ML-DFT (r2SCAN) gives rhombohedral Sr<sub>2</sub>BiPbSe<sub>2</sub>O<sub>4</sub> (space group R-3m) a modulus of rigidity (G) of 28.7 GPa.

ML-DFT (r2SCAN) gives monoclinic Ba<sub>3</sub>Sr<sub>3</sub>Mg<sub>6</sub>Co<sub>2</sub> (space group Pm) an electron-phonon resistivity at 300 K of 101 μΩ cm.

ML-r2SCAN+U gives Zn2Fe(AsSe4)2 (space group P-1) a CBM effective mass of 1.85 m_e.

ML-DFT (r2SCAN) predicts that a stack with a mixed oxide of germanium (75%) and barium (25%) between amorphous SiO<sub>2</sub> and amorphous HfO<sub>2</sub> (remark: a learned potential made the glass; this method failed a lab check; the HfO2 is largely crystalline) has a Vth change of -0.517 V.

ML-DFT (r2SCAN) gives tetragonal Ba<sub>3</sub>Si<sub>8</sub>SnPd<sub>9</sub> (space group P4<sub>2</sub>/mmc) a modulus of rigidity (G) of 36.8 GPa.

ML-DFT (r2SCAN) gives a (001) slab of monoclinic Zr<sub>9</sub>Nb<sub>2</sub>V<sub>6</sub>Mo<sub>3</sub> (space group P2/m) a work function Φ of 3.47 eV.

ML-DFT (r2SCAN) gives amorphous SiO2/HfO2 with an oxide layer of 75% Th and 25% Pr (remark: a learned potential made the glass; this method failed a lab check; the HfO2 is largely crystalline) a Vth change of -0.441 V.

an ML model of the study of adsorption in HSE06 (starting from r2SCAN's structures) predicts that the (0001) surface of Na2Y7 (space group P-3m1) has a hydrogen adsorption energy calculated with the HSE06 hybrid functional of -0.88 eV.

ML-DFT (r2SCAN) predicts that Y7As3Se6 (space group R3) has an estimated band gap of 0.94 eV.

ML-DFT (r2SCAN) gives a dilute Sb solute in Ti (space group P6/mmm) an enthalpy of solution from the pure element of -1.33 eV.

ML-DFT (r2SCAN) gives Sr2W2O5 (space group P4/mmm) an enthalpy of formation of -2.41 eV/atom.

ML-DFT (r2SCAN) predicts that the Cs–S antisite pair in cubic Cs<sub>16</sub>S<sub>7</sub> (space group I-43m) (charge: 0) has a formation energy of a close antisite pair of 2.82 eV.

ML-DFT (r2SCAN) gives the Ru–V antisite pair in hexagonal V<sub>2</sub>RuC (space group P6<sub>3</sub>/mmc) (charge: 0) a formation energy of a close antisite pair of 1.32 eV.

ML-r2SCAN+rVV10 with HSE06 band edges predicts that ML GaS supported on Ir(111) (remark: this method failed a lab check) has an electron Schottky barrier of 0.92 eV.

ML-r2SCAN+rVV10 gives non-crystalline germanium-antimony-tellurium (9 at.% Ge, 62 at.% Sb and 29 at.% Te) (remark: a learned potential made the glass) a ΔE<sub>f</sub> of 0.09 eV/atom.

ML-DFT (r2SCAN) gives BeTa on amorphous HfO2 (remark: a learned potential made the glass) a work of separation W<sub>sep</sub> without relaxation of 3.32 J/m^2.

ML-hybrid DFT (HSE06) predicts that orthorhombic CsScZnTe<sub>3</sub> (space group Cmcm) has an estimated band gap of 1.66 eV.

ML-hybrid DFT (HSE06) predicts that monoclinic Sc<sub>6</sub>TeSe<sub>2</sub>H<sub>3</sub> (space group C2/m) has an estimated band gap of 0.00 eV.

ML-DFT (r2SCAN) predicts that tetragonal Ba<sub>3</sub>SiSe<sub>5</sub> (space group I4/mcm) has a static dielectric constant κ of 15.5.

ML-r2SCAN+rVV10 predicts that monoclinic BiAlS<sub>3</sub> (space group P2<sub>1</sub>/m) (temperature: 300) has a mean κ<sub>lat</sub> at 300 K with no phonon–isotope scattering (r2SCAN phonon BTE) of 2.92 W/m-K.

ML-DFT (r2SCAN) predicts that a neutral nitrogen vacancy defect (Vac<sub>N</sub>) in monoclinic Y<sub>4</sub>Nb<sub>4</sub>CN<sub>6</sub> (space group C2/c) (N-rich growth conditions) has a formation enthalpy of 3.35 eV.

ML-DFT (r2SCAN) predicts that non-crystalline Sr<sub>20.3</sub>Si<sub>16.3</sub>Y<sub>8.6</sub>O<sub>32.9</sub>N<sub>21.9</sub> (remark: a learned potential made the glass) has a formation energy E<sub>f</sub> of -2.41 eV/atom.

ML-RPBE gives the (112) surface of NiPd5Se (space group P4/mmm) an oxygen adsorption energy calculated with the RPBE functional of 1.08 eV.

ML-DFT (r2SCAN) predicts that the ZrNi/GaAs(001) interface has an interface energy of -0.11 J/m^2.

ML-DFT (r2SCAN) predicts that amorphous Si89Sr11 oxide (remark: a learned potential made the glass) has a formation energy E<sub>f</sub> of -2.96 eV/atom.

ML-r2SCAN+rVV10 gives the Na–Hg antisite pair in orthorhombic Na<sub>2</sub>HgTe<sub>2</sub> (space group Ibam) (charge: 0) a formation energy of a close antisite pair of 0.79 eV.

ML-DFT (PBEsol) predicts that the (110) surface of Sc2Ti2WIn (space group P4/mmm) has a surface energy σ of 1.63 J/m^2.

ML-r2SCAN with hybrid band edges predicts that the Mg<sub>0.7</sub>Hf<sub>0.3</sub>O<sub>1.3</sub>/4H-SiC interface (remark: a learned potential made the glass; this method failed a lab check) has a ΔE<sub>c</sub> (Mg<sub>0.7</sub>Hf<sub>0.3</sub>O<sub>1.3</sub> relative to 4H-SiC) of 0.35 eV.

ML-DFT (r2SCAN) predicts that Sr3Zn4In2 (space group C2/m) has an estimated band gap of 0.00 eV.

ML-DFT (r2SCAN) predicts that 9R-BaRhO<sub>3</sub> has an unscreened plasma frequency of 1.19 eV.

ML-DFT (r2SCAN) predicts that a (101) slab of orthorhombic LaInN<sub>2</sub> (space group Pnma) has an E<sub>vac</sub> − E<sub>VBM</sub> of 3.58 eV.

ML-DFT (r2SCAN) predicts that non-crystalline Bi<sub>19.8</sub>Zr<sub>13.7</sub>Sr<sub>4.6</sub>O<sub>61.8</sub> (remark: a learned potential made the glass) has a static dielectric constant of 22.7.